Machine-learning estimates for possibly hypothetical materials

Q: What does ML-r2SCAN give for amorphous Ba39Te24Se22Ag15 (remark: a learned potential made the glass)?
A: The static dielectric constant is 18.1.

Task: estimate the ML model of a learned potential result for amorphous Si0.82Sc0.18O0.95N0.64.
Answer: density 2.82 g/cm³

Task: estimate the ML-HSE06 result for Na3Po2TeH3S6O3 (P4_2mc).
Answer: estimated band gap 1.93 eV

Task: estimate the ML-r2SCAN result for a (001) slab of Y-W-Pd compound YWPd2 (Pnma).
Answer: work function 4.00 eV

Q: What does ML-HSE06 + SOC give for Si0.5625Ge0.4375/Si0.21875Ge0.6875Sn0.09375 on Si0.15625Ge0.84375(001) (remark: this method failed a lab check)?
A: The hole barrier from the first layer into the second is -0.39 eV.

Q: What does an ML model of a learned potential give for amorphous Al58Ga42 oxynitride with 13% N?
A: The density is 3.57 g/cm³.

Task: estimate the ML-RPBE result for a (001) slab of Ra9Y6Sb3Ir5O22 (Pmmm).
Answer: adsorption energy of C by RPBE 4.21 eV

Task: estimate the ML-r2SCAN result for In5B5Se14 (C2/m).
Answer: bulk modulus 26.2 GPa